Machine-learning estimates, not calculations

ML-estimated r2SCAN+rVV10 run on film of fcc Pd(100) on cubic K₂SnCl₆(100) (remark: this method failed a lab check: work of separation) finished: work of separation = 0.5 J/m²
ML-estimated r2SCAN+rVV10 run on film of hexagonal Tc(10-10) on hexagonal NbSe₂(0001) finished: work of separation = 2.1 J/m²
ML-estimated r2SCAN+rVV10 run on film of hexagonal FeSn(10-10) on rock-salt NdTe(100) finished: work of separation = 1.5 J/m²
ML-estimated r2SCAN+rVV10 run on film of tetragonal TiAl₃(001) on tetragonal AlInP₂(100) [zincblende (110)] (remark: this method failed a lab check: work of separation) finished: work of separation = 2.1 J/m²
ML-estimated r2SCAN+rVV10 run on Zn(0001) on Sr-ended SrZrO3(010) (orthorhombic perovskite structure) (remark: this method failed a lab check: a work of adhesion's change between two substrates) finished: work of separation = 0.9 J/m²
ML-estimated r2SCAN+rVV10 run on film of monoclinic Ta₂Se₃(10-1) on tetragonal WB(001) finished: work of separation = 1 J/m²
ML-estimated r2SCAN+rVV10 run on film of cubic YPd₃(100) on tetragonal Pb₂ZrTiO₆(110) [perovskite (100)] (remark: this method failed a lab check: work of separation) finished: work of separation = 2.6 J/m²
ML-estimated r2SCAN+rVV10 run on film of tetragonal NbTe₄(100) on cubic ScAl₃(110) finished: work of separation = 1.4 J/m²
ML-estimated r2SCAN+rVV10 run on film of B2 VTc(110) on B₂₇-TiB(210) finished: work of separation = 4.9 J/m²
ML-estimated r2SCAN+rVV10 run on film of orthorhombic BiInO₃(110) on orthorhombic SrZrO₃(101) finished: work of separation = 1.5 J/m²
ML-estimated r2SCAN+rVV10 run on film of cubic Ca(111) on tetragonal Ti₂N(111) finished: work of separation = 1.8 J/m²
ML-estimated r2SCAN+rVV10 run on Pnma NiGe(001) on Pnma TiSi(210) finished: work of separation = 2.3 J/m²